ML-r²SCAN predicts that the (10-10) surface plane of Se3Mg3H2Si (P-62m) has an E_surf of 0.36 J/m^2.
an ML model of a dielectric-dependent hybrid + spin-orbit coupling predicts that a β-(Al0.625Ga0.375)2O3/β-Al0.25In0.25Ga1.5O3 heterostructure, strained to β-Al1.5In0.5O3 (001) (remark: this method failed a lab check) has a VBM of β-Al1.25Ga0.75O3 relative to β-Al0.25In0.25Ga1.5O3 of -0.21 eV.
ML-r2SCAN+rVV10 with HSE06 band edges predicts that the TiC (100)–MoSSe monolayer (S side down) interface (remark: this method failed a lab check) has a Schottky barrier Φ_n of 0.35 eV.
ML-r2SCAN+rVV10 predicts that Zr2Ga2SnBi3Sb6Pt (Amm2) has a formation enthalpy of -0.32 eV atom⁻¹.
an ML model of a learned potential gives melt-quenched amorphous Si0.96Sr0.04O1.96 a density of 2.28 g/cm3.
ML-HSE06 predicts that AgBAl4S8 (P-42m) has an estimated band-gap energy of 2.93 eV.
ML-r²SCAN predicts that MgBa(OH)2Br2 (Cm) has an estimated band-gap energy of 4.91 eV.
ML-r²SCAN gives the (0 0 1) surface plane of K3IrO5 (P1) (from the bulk band edges) an ionization potential of 3.56 eV.
ML-r²SCAN predicts that LaNiC2 (Amm2) has a formation enthalpy of -0.32 eV atom⁻¹.
ML-r²SCAN predicts that a PtBi/SiGe (001) Schottky contact has an interfacial energy γ of 0.07 J/m^2.
ML-r2SCAN+rVV10 with HSE06 band edges gives AgAlTe2 (110)/SiC (110) [F-43m] a VBM of AgAlTe2 relative to SiC of 0.83 eV.
ML-r2SCAN with HSE06 band edges gives a Re2P/InGaP2 (110) Schottky contact (remark: this method failed a lab check) a Schottky barrier Φ_n of 0.73 eV.
ML-HSE06 gives BaSO4 (P2_1/c) an estimated band-gap energy of 7.94 eV.
ML-HSE06 predicts that melt-quenched amorphous Se11Si26Te63 (remark: a learned potential made the glass) has an estimated bandgap without tail states of 1.75 eV.
ML-r²SCAN gives Zr4BC2 (Cmcm) an ω_p of 2.84 eV.
ML-r2SCAN+U predicts that Ni4SbP3H15F5 (C2/c) (remark: without LO-TO splitting) has a highest Γ-point phonon frequency of 2903 cm⁻¹.
ML-r²SCAN predicts that Ba4CaCu4P4 (Fmmm) has a bulk elastic modulus of 51.6 GPa.
ML-r²SCAN gives Hf2ZrSnN (Cmcm) a formation enthalpy of -1.04 eV atom⁻¹.
ML-r²SCAN gives Zr4ZnGe3 (Pmm2) a bulk elastic modulus of 132 GPa.
ML-r²SCAN predicts that the (1 1 1) surface plane of Si4IrCu (I422) has an electron work function of 4.71 eV.
ML-r²SCAN gives the neutral point defect V(N) in Sc2Zr3N6 (C2/m) (N-rich) an E_f of 2.76 eV.
ML-r²SCAN predicts that the (0001) surface plane of Ag3InHfO5 (P-31m) has an E_surf of 0.88 J/m^2.
ML-r²SCAN predicts that the (1 0 0) surface plane of PdPtAgZn (P4mm) has an electron work function of 4.45 eV.
ML-r²SCAN predicts that the neutral point defect V(Sc) in ScHf3Si4 (Pm) (Sc-rich) has an E_f of 3.31 eV.